Estimates for ideal, clean interfaces

hexagonal Zr$_{5}$Ge$_{3}$ (10$\bar{1}$0) deposited on orthorhombic silicon diselenide (010) by estimated r²SCAN+rVV10 (remark: this method failed a lab check: work of separation) → W$_{sep}$ 2.16 J m-2
hexagonal niobium nitride (10$\bar{1}$2) deposited on bcc cesium (100) by estimated r²SCAN+rVV10 → W$_{sep}$ 0.99 J m-2
hexagonal PtSn (10$\bar{1}$0) deposited on MAX-phase Zr$_{2}$InN (0001) by estimated r²SCAN+rVV10 → W$_{sep}$ 3.28 J m-2
face-centered cubic gold (111) deposited on cubic iridium (110) by estimated r²SCAN+rVV10 → W$_{sep}$ 3.28 J m-2
cubic Laves phase MgCu$_{2}$ (110) deposited on trigonal gallium phosphate (10$\bar{1}$2) by estimated r²SCAN+rVV10 (remark: this method failed a lab check: work of separation) → W$_{sep}$ 1.99 J m-2
hexagonal magnesium (10$\bar{1}$0) deposited on cubic LaRu$_{2}$ (110) by estimated r²SCAN+rVV10 → W$_{sep}$ 2.42 J m-2
C54 RuAl$_{2}$ (001) deposited on trigonal samarium oxysulfide (0001) by estimated r²SCAN+rVV10 → W$_{sep}$ 1.35 J m-2
orthorhombic barium zinc fluoride (110) deposited on monoclinic arsenic telluride (001) by estimated r²SCAN+rVV10 → W$_{sep}$ 0.33 J m-2
anatase-type titanium dioxide (101) covered by hafnium (0001) by estimated r²SCAN+rVV10 (remark: this method failed a lab check: a work of adhesion's change between two substrates) → W$_{sep}$ 2.67 J m-2
tetragonal titanium aluminide (001) deposited on orthorhombic strontium hafnate (010) by estimated r²SCAN+rVV10 (remark: this method failed a lab check: work of separation) → W$_{sep}$ 2.71 J m-2
P212121 As2O5(100) on F-43m AlSb(100) by estimated r²SCAN+rVV10 → W$_{sep}$ 2.82 J m-2
NaCl-type indium monotelluride (100) deposited on tetragonal Cu$_{2}$HgSiTe$_{4}$ (110) by estimated r²SCAN+rVV10 (remark: this method failed a lab check: work of separation) → W$_{sep}$ 0.45 J m-2
hexagonal magnesium (0001) deposited on palmierite-type Ba$_{3}$P$_{2}$O$_{8}$ (01$\bar{1}$5) by estimated r²SCAN+rVV10 (remark: this method failed a lab check: work of separation) → W$_{sep}$ 0.72 J m-2
monoclinic Ni$_{3}$Sn$_{4}$ (100) deposited on tetragonal calcium molybdate (101) by estimated r²SCAN+rVV10 (remark: this method failed a lab check: work of separation) → W$_{sep}$ 1.05 J m-2
tetragonal diplatinum silicide (100) deposited on hexagonal PtSb (10$\bar{1}$0) by estimated r²SCAN+rVV10 → W$_{sep}$ 1.54 J m-2
cubic iron rhodium (110) deposited on cubic cadmium sulfide (110) by estimated r²SCAN+rVV10 (remark: this method failed a lab check: work of separation) → W$_{sep}$ 1.57 J m-2